These calculated values have been blurred a little, so none is exact

hexagonal La2O3 [P-3m1], single N atom replacing O as a nearest neighbour of N on the O sublattice by approximate HSE06 (remark: the host may rearrange around N_O–N_O(+8); N_O–N_O(+8) may not be converged; N_O–N_O(+4) may not be converged; a level of N_O–N_O may be missing) → energy of the +8/+4 transition below the conduction band bottom 4.15 eV
MgO [Fm-3m], 1NN complex of a single Mg vacancy with Li substituting for Mg by approximate HSE06 → distance of the -2/-3 level below the conduction band 4.25 eV
β-Si3N4, nearest-neighbor pair of Ge replacing a Si atom and Al substituting for Si by approximate HSE06 (remark: Al_Si–Ge_Si(-3) has rearranged away from the named sites; some electrons of Al_Si–Ge_Si(-3) may be the host's own) → transition level below conduction band (-1/-3) 1.05 eV
quartz-type GeO2, single Hf atom replacing Ge with Y substituting for Ge as its nearest neighbour by approximate HSE06 (remark: the host may rearrange around Hf_Ge–Y_Ge(+1); a lower state of Hf_Ge–Y_Ge(+1) may be missing; the host may rearrange around Hf_Ge–Y_Ge(+2)) → distance of the +2/+1 level below the conduction band 4.43 eV
zinc-blende SiGe [F-43m], P on Ge's site next to Sb on Si's site, an ordered alloy by approximate HSE06 → transition level below conduction band (+1/0) 0.77 eV
bulk 2H-WS2, Cl on S's site next to interstitial H by approximate HSE06 → energy of the 0/-1 transition below the conduction band bottom 0.14 eV